crystal; functional; remark; hole barrier from the first layer into the second [eV]
BaTi0.5Ge0.5O3/BaHf0.25Ti0.75O3 on LaScO3(001); an ML model of a dielectric-dependent hybrid + SOC; this method failed a lab check; 0.17